{"formula": "amorphous Hf87Si13 oxynitride with 80% N", "xc": "ML-r²SCAN", "remark": "a learned potential made the glass", "εs": 24}
{"formula": "amorphous Hf56C27N17 at 2.530 g/cm³", "xc": "ML-r²SCAN", "remark": "a learned potential made the glass", "εs": 17}
{"formula": "amorphous Si60N22H10O8 at 2.140 g/cm³", "xc": "ML-r²SCAN", "remark": "a learned potential made the glass", "εs": 10}
{"formula": "amorphous Al0.85Ca0.15O0.67N0.5", "xc": "ML-r²SCAN", "remark": "a learned potential made the glass", "εs": 10}